Compound & Space group & System & Theory & Remark & Result \\
\hline
Cu3Si2Sb5 & P4/mmm & - & ML-r2SCAN+rVV10 & - & energy of formation 0.19 eV per atom \\
Ni(111) on CaCO3(10−14) (calcite structure) & - & - & ML-r2SCAN+rVV10 with HSE06 band edges & - & electron barrier 3.71 eV \\
Zn3BeTe4 & I-42m & promethium-on-zinc substitution & ML-r2SCAN+rVV10 with HSE06 band edges & further charges may be stable; 4f levels left out & transition level above valence band (+1/0) 1.91 eV \\
Ag6Ga2Fe & Pmm2 & - & ML-r2SCAN & - & energy of formation 0.07 eV per atom \\